Surrogate-model predictions

- wurtzite GaN, Lu on Ga's site next to N on Ga's site: surrogate HSE06 binding energy with pair and constituents neutral 0.74 eV
- baddeleyite-type HfO2, S at an O site beside a Fe_Hf substitution: ML-estimated HSE06 (remark: shallow levels aren't counted) +3/+2 level relative to the VBM 1.7 eV
- Si (Fd-3m), diffusing Hf interstitials [+2], diamond-cubic: surrogate r2SCAN migration barrier 1.98 eV
- bixbyite Sc2O3, As_O substitutional defect directly beside an extra C atom between lattice sites: estimated HSE06 (remark: shallow levels aren't counted) energy of the +5/+3 transition above the valence band top 1.25 eV
- CdTe (F-43m), Co atom at an interstitial site carrying total charge 0, zinc-blende: ML-r2SCAN hopping barrier for long-range diffusion 0.34 eV
- SiC (P63mc), Re_Si with a neighbouring V_Si with charge -1, 4H: ML-estimated HSE06 migration enthalpy 4.33 eV
- rock-salt MgO, nearest-neighbour pair of C substituting for O and interstitial Cr: ML-HSE06 (remark: shallow levels aren't counted) +7/+5 level below the conduction band minimum 5.91 eV
- rutile GeO2, nearest-neighbour configuration of C at a site normally held by O and C on the Ge sublattice: ML-HSE06 binding energy with pair and constituents neutral 1.72 eV
- zinc-blende GaAs, first-neighbour pair formed by Li at an interstitial site and substitutional Sc on the Ga site: ML-HSE06 binding energy with the Fermi level at the conduction band's bottom 0.07 eV
- bixbyite Y2O3, empty Y lattice site adjacent to Sn substituting for Y: ML-HSE06 binding energy of the pair in charge state -2 1.07 eV
- β-Si3N4, Al on Si's site next to Zn on Si's site: surrogate HSE06 (remark: shallow levels aren't counted) transition level above valence band (-1/-2) 1.32 eV
- wurtzite ZnO, nearest-neighbor pair of substitutional strontium on the zinc sublattice and a S_O substitution: ML-HSE06 (remark: shallow levels aren't counted) ε(+2/0) referenced to the valence band edge 0.39 eV